ML-r²SCAN predicts that HfW on amorphous Al2O3 (remark: a learned potential made the glass; this method failed a lab check) has a WF_eff of 3.7 eV. ML-r²SCAN gives crystalline MoAuN2 on amorphous HfSiO4 with 7 O/nm² between them (remark: a learned potential made the glass; this method failed a lab check) a WF_eff of 5.8 eV. ML-r²SCAN gives the Ba3Ti/a-Al2O3 interface (remark: a learned potential made the glass; this method failed a lab check) a WF_eff of 3.3 eV. ML-r²SCAN predicts that largely disordered LuV on amorphous Al2O3 (remark: a learned potential made the glass; this method failed a lab check) has a WF_eff of 3.3 eV. ML-r²SCAN predicts that the crystalline MoAlC2/a-ZrO2 interface (remark: a learned potential made the glass; this method failed a lab check) has a WF_eff of 3.8 eV. ML-r²SCAN gives the largely disordered HfNi/a-ZrO2 interface, interfacial oxygen 4.5 nm⁻² (remark: a learned potential made the glass; this method failed a lab check) a WF_eff of 3.6 eV. ML-r²SCAN gives crystalline MoW on amorphous ZrO2 (remark: a learned potential made the glass; this method failed a lab check) a WF_eff of 4.0 eV. ML-r²SCAN gives the Sb3V/a-HfO2 interface (remark: a learned potential made the glass; this method failed a lab check) a WF_eff of 4.5 eV. ML-r²SCAN gives the crystalline Ti3Ir/a-ZrO2 interface (remark: a learned potential made the glass; this method failed a lab check) a WF_eff of 3.7 eV. ML-r²SCAN predicts that the BaCd/a-Al2O3 interface (remark: a learned potential made the glass; this method failed a lab check) has a WF_eff of 3.3 eV. ML-r²SCAN predicts that the Y3Au/a-Al2O3 interface (remark: a learned potential made the glass; this method failed a lab check) has a WF_eff of 3.4 eV. ML-r²SCAN gives crystalline Ti3Mg on amorphous HfO2 with 4.5 O/nm² between them (remark: a learned potential made the glass; this method failed a lab check) a WF_eff of 3.5 eV. ML-r²SCAN predicts that the Hf3V/a-Al2O3 interface (remark: a learned potential made the glass; this method failed a lab check) has a WF_eff of 3.6 eV. ML-r²SCAN gives the Ta3Al/a-Al2O3 interface (remark: a learned potential made the glass; this method failed a lab check) a WF_eff of 3.8 eV. ML-r²SCAN predicts that the crystalline Lu/a-ZrO2 interface, interfacial oxygen 4.5 nm⁻² (remark: a learned potential made the glass; this method failed a lab check) has a WF_eff of 3.4 eV. ML-r²SCAN gives ScIn on amorphous ZrO2 (remark: a learned potential made the glass; this method failed a lab check) a WF_eff of 3.6 eV. ML-r²SCAN gives the crystalline Nb3Al/a-HfO2 interface, interfacial oxygen 2 nm⁻² (remark: a learned potential made the glass; this method failed a lab check) a WF_eff of 3.8 eV. ML-r²SCAN gives Y3Ba on amorphous HfO2 (remark: a learned potential made the glass; this method failed a lab check) a WF_eff of 3.2 eV. ML-r²SCAN predicts that the CaLa/a-Al2O3 interface, interfacial oxygen 7 nm⁻² (remark: a learned potential made the glass; this method failed a lab check) has a WF_eff of 3.1 eV. ML-r²SCAN predicts that the Nb3Re/a-ZrO2 interface (remark: a learned potential made the glass; this method failed a lab check) has a WF_eff of 3.9 eV. ML-r²SCAN gives the AgCd/a-ZrO2 interface (remark: a learned potential made the glass; this method failed a lab check) a WF_eff of 3.9 eV. ML-r²SCAN predicts that the W3La/a-Al2O3 interface (remark: a learned potential made the glass; this method failed a lab check) has a WF_eff of 3.4 eV. ML-r²SCAN predicts that the largely disordered Be3Pt/a-Al2O3 interface, interfacial oxygen 7 nm⁻² (remark: a learned potential made the glass; this method failed a lab check) has a WF_eff of 4.1 eV. ML-r²SCAN predicts that the NbSc/a-ZrO2 interface (remark: a learned potential made the glass; this method failed a lab check) has a WF_eff of 3.6 eV. ML-r²SCAN gives the Sb3Sr/a-SiO2 interface (remark: a learned potential made the glass; this method failed a lab check) a WF_eff of 3.3 eV. ML-r²SCAN predicts that largely disordered Sc3Ir on amorphous ZrO2 with 4.5 O/nm² between them (remark: a learned potential made the glass; this method failed a lab check) has a WF_eff of 3.5 eV. ML-r²SCAN gives the Mn3Ag/a-Al2O3 interface (remark: a learned potential made the glass; this method failed a lab check) a WF_eff of 4.1 eV. ML-r²SCAN predicts that crystalline W3MoC4 on amorphous Al2O3 (remark: a learned potential made the glass; this method failed a lab check) has a WF_eff of 4.2 eV. ML-r²SCAN gives the AlSc/a-ZrO2 interface (remark: a learned potential made the glass; this method failed a lab check) a WF_eff of 3.6 eV. ML-r²SCAN gives the Sr3Re/a-HfO2 interface (remark: a learned potential made the glass; this method failed a lab check) a WF_eff of 3.2 eV. ML-r²SCAN predicts that MgPt on amorphous SiO2 (remark: a learned potential made the glass; this method failed a lab check) has a WF_eff of 3.5 eV. ML-r²SCAN predicts that the CoTi/a-HfO2 interface (remark: a learned potential made the glass; this method failed a lab check) has a WF_eff of 3.7 eV.